None of the values below was calculated or measured; each is a machine-learned estimate of what the named method would yield. Some random noise has been added.

If estimated r²SCAN is used for one Sb atom in place of a host Si atom in the interfacial region of SiO2/SiGe3(001) (remark: an idealized interface; a learned potential made the glass), the resulting interfacial segregation energy is about -0.45 eV.
For the W(110)/polar orthorhombic hafnia-type HfO2(110) boundary decorated with O at a dose of 8.9e14 cm^-2 (remark: this method failed a lab check: a work of adhesion's change between two substrates), the estimated r2SCAN+rVV10 relaxed separation work is 1.5 J m-2.
In the case of one Bi atom in place of a host Si atom at the Si(111) face beneath a layer of Yb (fcc) (remark: an idealized interface), the segregation energy (final minus initial energy as the dopant leaves the semiconductor interior for the best interface site) from estimated r²SCAN is -0.33 eV.
The estimated HSE06 data give the binding energy (positive means attraction) for neutral defects for Cr on La's site next to F on O's site in hexagonal La2O3 (P-3m1) as 0.5 eV.
